Output of a DFT surrogate for real and hypothetical materials

With ML-r2SCANh, we obtain for Ca18Ti3Si4O32 (Cm) a static dielectric constant of 15.

Calculations on CeAgMo2O8 (C2/m) with ML-r²SCAN yield a static dielectric constant of 14.

Calculations on TeAs2SeS (Cmm2) with ML-r2SCANh yield a static dielectric constant of 34.

Calculations on FrAcMnSe3 (Cmcm) with ML-r2SCAN and r2SCAN+rVV10 yield a static dielectric constant of 10.

With ML-r²SCAN, we obtain for Cu2PuInO4 (P-3m1) a static dielectric constant of 11.

With ML-r2SCAN and r2SCAN+rVV10, we obtain for HgZnSeS (R3m) a static dielectric constant of 14.

Calculations on Sr2Hf3O9 (C2/c) with ML-r2SCAN+U and HSE06 yield a static dielectric constant of 20.

With ML-r²SCAN, we obtain for ordered Ba0.5Ca0.5Mo3S7 (Pmm2) a static dielectric constant of 13.

Calculations on Ba3Sr3CoRhO10 (P422) with ML-r2SCAN+U, with HSE06's ε∞ yield a static dielectric constant of 22.

Calculations on LaSm3Ag4Te8 (P21/c) with ML-r2SCAN+rVV10 yield a static dielectric constant of 19.

With ML-HSE, we obtain for In5P3S3 (Pmm2) a static dielectric constant of 11.

With ML-r2SCANh, we obtain for Ca7Sc2O10 (C2/m) a static dielectric constant of 16.

Calculations on NH4ZnBP2O8 (P-1) with ML-r²SCAN yield a static dielectric constant of 5.3.

With ML-r2SCAN and r2SCAN+rVV10, we obtain for Cr4Te3Se3O20 (I-42d) a static dielectric constant of 11.

With ML-r²SCAN, we obtain for Ba7Al3WO3F23 (P2/m) a static dielectric constant of 10.

With ML-r²SCAN, we obtain for CaZnAlSbO6 (P42/n) a static dielectric constant of 14.